Estimates for ideal, clean interfaces

HfSi (110)/NdCd (100) interface
functional: ML-r²SCAN+rVV10
ideal work of separation (W_sep): 2.58 J m-2

CaSb2O6 (10-11)/TiCoSb (110) interface
functional: ML-r²SCAN+rVV10
ideal work of separation (W_sep): 2.08 J m-2

NbC (100)/monoclinic HfZrO4 (001) [ferroelectric hafnia (100)] interface
functional: ML-r²SCAN+rVV10
remark: this method failed a lab check: work of separation
ideal work of separation (W_sep): 1.8 J m-2

P4/mmm TaRu(110) on P63mc CuI(10-10)
functional: ML-r²SCAN+rVV10
remark: this method failed a lab check: work of separation
ideal work of separation (W_sep): 2.13 J m-2

Ce (111) on a TaN (10−10) (tungsten carbide type) substrate
functional: ML-r²SCAN+rVV10
remark: this method has passed no lab check, and failed one on pairs that react
separation work: 3.14 J m-2

I4/mmm Bi2O2Se(103) on Imma BaPbO3(001)
functional: ML-r²SCAN+rVV10
ideal work of separation (W_sep): 1.14 J m-2

BaAg2 (011)/Ta2AlC (0001) interface
functional: ML-r²SCAN+rVV10
ideal work of separation (W_sep): 2.1 J m-2

Ni3B (010)/ZrRu (100) interface
functional: ML-r²SCAN+rVV10
ideal work of separation (W_sep): 5.22 J m-2

AuI (001)/NaH (100) interface
functional: ML-r²SCAN+rVV10
ideal work of separation (W_sep): 0.18 J m-2

Co2Al9 (001)/Te (10-10) interface
functional: ML-r²SCAN+rVV10
remark: this method failed a lab check: work of separation
ideal work of separation (W_sep): 1.3 J m-2

Co (0001) on a zircon-type HfSiO4 (101) substrate
functional: ML-r²SCAN+rVV10
remark: this method failed a lab check: a work of adhesion's change between two substrates
separation work: 1.33 J m-2

CoAl (110) on a wurtzite-type ZnO (10−10) substrate
functional: ML-r²SCAN+rVV10
remark: this method failed a lab check: a work of adhesion's change between two substrates
separation work: 1.64 J m-2

Pb (001) on a rock salt-type HfC (110) substrate
functional: ML-r²SCAN+rVV10
remark: this method has passed no lab check, and failed one on pairs that react
separation work: 2.16 J m-2

Pt3Ge (101)/Ta5Si3 (101) interface
functional: ML-r²SCAN+rVV10
ideal work of separation (W_sep): 4.58 J m-2

KSmS2 (0001)/SrZn2P2 (0001) interface
functional: ML-r²SCAN+rVV10
ideal work of separation (W_sep): 0.34 J m-2

In (101) on a fluorite-type CeO2 (110) substrate
functional: ML-r²SCAN+rVV10
remark: this method failed a lab check: a work of adhesion's change between two substrates
separation work: 1.28 J m-2